Values estimated by a neural network for real and hypothetical materials (not simulated directly)

[ML-r2SCAN] amorphous Al63Sr23Mg9Hf5 oxide (remark: a learned potential made the glass): static dielectric constant = 10.0
[ML-r2SCAN] HfZrSiOx glass (Hf:Zr:Si = 74:15:11) (remark: a learned potential made the glass): static dielectric constant = 17.8
[ML-r2SCAN] hafnium silicon zirconium oxynitride glass (Hf0.77Si0.15Zr0.08O1.714N0.19) (remark: a learned potential made the glass): static dielectric constant = 17.7
[ML-r2SCAN] amorphous In77Zn15Ga8 oxide (remark: a learned potential made the glass): static dielectric constant = 15.5
[ML-r2SCAN] Lu0.55Hf0.31Ti0.14Ox glass (remark: a learned potential made the glass): static dielectric constant = 17.9
[ML-r2SCAN] Si0.57Ti0.22Al0.21Ox glass (remark: a learned potential made the glass): static dielectric constant = 6.26
[ML-r2SCAN] B0.47Fe0.31N0.22 glass (density 2.563 g/cm³) (remark: a learned potential made the glass): static dielectric constant = 13.8
[ML-r2SCAN] Se0.48Ge0.46As0.06 glass (remark: a learned potential made the glass): static dielectric constant = 18.7
[ML-r2SCAN] amorphous Sn53Al47 oxide (remark: a learned potential made the glass): static dielectric constant = 12.2
[ML-r2SCAN] glassy nickel-boron (80 at.% Ni and 20 at.% B, density 2.377 g/cm³) (remark: a learned potential made the glass): static dielectric constant = 15.6
[ML-r2SCAN] Pb0.63Bi0.37Ox glass (remark: a learned potential made the glass): static dielectric constant = 20.4
[ML-r2SCAN] Te0.43S0.32Al0.19As0.06 glass (remark: a learned potential made the glass): static dielectric constant = 18.3